A fitted model's guesses for materials that may not exist:

When C₆H₆N₄NiS₂ (space group P2₁2₁2₁, no. 19) is calculated with ML-HSE06, the estimated energy gap is 3.63 eV.
We ran ML-HSE06 on Cr3OsO6F2 (space group P2) and found that its estimated energy gap is 1.71 eV.
When AlGaS₃ (space group Cm, no. 8) is calculated with ML-DD-RSH-CAM with spin-orbit coupling, the estimated energy gap is 3.62 eV.
We ran ML-HSE06 on La5Sb4As (space group I4/mmm) and found that its estimated energy gap is 0.00 eV.